Approximate values: calculated results with some random noise added.

For the binding energy (positive if they attract) (between neutral defects) of the (F(O)–F(O)) defect complex in anatase TiO2 (I41/amd, no. 141), approximate HSE yields about 0.2 eV.
The approximate HSE number for the binding energy (positive if they attract) (between neutral defects) of the (Ni(i)–Al(Si)) defect complex in c-Si is 0.81 eV.
Approximate HSE binding energy (positive if they attract) (between neutral defects) for the (S(O)–Ga(Zn)) defect complex in wurtzite ZnO (P63mc, no. 186): about -0.17 eV.
The table lists the approximate HSE binding energy (positive if they attract) (between neutral defects) for the (Hf(Al)–Cl(O)) defect complex in sapphire (Al2O3) (remark: Cl_O–Hf_Al(0) has rearranged away from the named sites; the host may rearrange around Cl_O–Hf_Al(0)) as 2.15 eV.
Estimated binding energy (positive if they attract) (between neutral defects) for the (Sn(Ga)–B(Ga)) defect complex in α-GaN (approximate HSE): 0.46 eV.
Approximate HSE | Sc on Hf's site next to Ti on Hf's site in monoclinic HfO2 (P21/c) | binding energy (positive if they attract) (between neutral defects) | 0.63 eV
With exchange and correlation described by approximate HSE, the binding energy (positive if they attract) (between neutral defects) for the (Zn(Ga)–N(O)) defect complex in InGaZnO4 (P2/m, no. 10, ordered mixed crystal) is about 0.33 eV.
Entry for the (F(i)–Bi(Ge)) defect complex in alpha-Ge: approximate HSE binding energy (positive if they attract) (between neutral defects) = about 1.26 eV.
Evaluating the binding energy (positive if they attract) (between neutral defects) for the (H(i)–Na(Sn)) defect complex in α-SnO (P4/nmm, no. 129) with approximate HSE gives 1.2 eV.
Within approximate HSE, the binding energy (positive if they attract) (between neutral defects) for the (Va(Cd)–P(Te)) defect complex in zinc-blende CdTe (remark: the host may rearrange around P_Te–v_Cd(0); P_Te–v_Cd can rearrange into a lower defect) comes to about 0.95 eV.
System: the (Va(O)–Ge(Zr)) defect complex in monoclinic ZrO2; functional: approximate HSE; binding energy (positive if they attract) (between neutral defects): 2.7 eV.
